Estimates for ideal, clean interfaces

| Crystal | Functional | Remark | Work of separation W_sep [J/m^2] |
|---|---|---|---|
| BeO(11-20)/Cu2O(110) stack | ML-predicted r2SCAN+rVV10 | - | 0.94 |
| cubic TaN(100)/Pb2O3(100) stack | ML-predicted r2SCAN+rVV10 | this method failed a lab check: work of separation | 2.75 |
| Fm-3m ZrB12(100) on I4/mmm TiH2(112) | ML-predicted r2SCAN+rVV10 | - | 2.71 |
| CuAl(10-1)/Yb(110) stack | ML-predicted r2SCAN+rVV10 | - | 2.29 |
| NbIr3(110)/Bi2S3(100) stack | ML-predicted r2SCAN+rVV10 | this method failed a lab check: work of separation | 2.31 |
| Nd2O2S(0001)/Tl2O(0001) stack | ML-predicted r2SCAN+rVV10 | - | 0.47 |
| P63/mcm Ti5Si3(0001) on Im-3m Nb(111) | ML-predicted r2SCAN+rVV10 | - | 4.07 |
| HfIr3(100)/YP(100) stack | ML-predicted r2SCAN+rVV10 | - | 4.51 |
| BaAg5(11-21)/LaN(100) stack | ML-predicted r2SCAN+rVV10 | this method failed a lab check: work of separation | 1.09 |
| Cu3Sn(100)/Mg(10-10) stack | ML-predicted r2SCAN+rVV10 | - | 1.68 |
| VB(111)–Ce(111) interface | ML-predicted r2SCAN+rVV10 | this method has passed no lab check, and failed one on pairs that react | 3.33 |
| P63/m LaBr3(10-10) on F-43m ZnSe(111)A | ML-predicted r2SCAN+rVV10 | - | 0.24 |
| LaRh2(110)/rhombohedral LaAlO3(11-20) stack | ML-predicted r2SCAN+rVV10 | this method failed a lab check: work of separation | 1.77 |
| Cu2SnTe3(010)/BaAgSb(10-10) stack | ML-predicted r2SCAN+rVV10 | this method failed a lab check: work of separation | 0.87 |
| PtSn2(110)/BiAlO3(11-20) stack | ML-predicted r2SCAN+rVV10 | this method failed a lab check: work of separation | 0.9 |
| Na(110)/YIr2(110) stack | ML-predicted r2SCAN+rVV10 | - | 1.58 |
| ThSe(100)/ThNi2(0001) stack | ML-predicted r2SCAN+rVV10 | - | 2.58 |
| NbIr3(100)/CuSbS2(001) stack | ML-predicted r2SCAN+rVV10 | this method failed a lab check: work of separation | 2.67 |
| Ta2Se3(10-1)/NaErS2(0001) stack | ML-predicted r2SCAN+rVV10 | this method failed a lab check: work of separation | 0.26 |
| Pbam Y4C5(110) on Pa-3 MgTe2(100) | ML-predicted r2SCAN+rVV10 | this method failed a lab check: work of separation | 1.2 |
| LaRh2(100)/Ba2OTe(001) stack | ML-predicted r2SCAN+rVV10 | this method failed a lab check: work of separation | 0.96 |
| Li(111)/PrB6(111) stack | ML-predicted r2SCAN+rVV10 | - | 1.55 |
| TiN(100)/Ba2BiSbO6(11-20) stack | ML-predicted r2SCAN+rVV10 | this method failed a lab check: work of separation | 1.46 |
| Sb2S3(100)/BaBiO3(111) stack | ML-predicted r2SCAN+rVV10 | - | 0.56 |
| β-silicon nitride-structured Si3N4(10−10)–Mo(110) interface | ML-predicted r2SCAN+rVV10 | this method failed its lab check | 3.28 |
| Im-3m V(110) on I-42m Cu2CdSiTe4(001) | ML-predicted r2SCAN+rVV10 | this method failed a lab check: work of separation | 2.2 |
| ScTe(10-13)/Ru(10-10) stack | ML-predicted r2SCAN+rVV10 | - | 3.65 |
| TaN(10-10) (P-62m)/Zr2Ni(110) stack | ML-predicted r2SCAN+rVV10 | - | 4.95 |
| RhSi(100)/AgTcO4(101) stack | ML-predicted r2SCAN+rVV10 | this method failed a lab check: work of separation | 1.27 |
| I4/mcm TiSb2(101) on P4/mmm MnPd(110) | ML-predicted r2SCAN+rVV10 | - | 2.46 |
| LaOF(001)/trigonal La2O3(0001) stack | ML-predicted r2SCAN+rVV10 | - | 1.15 |
| NbP(101)/Sn(100) stack | ML-predicted r2SCAN+rVV10 | - | 1.82 |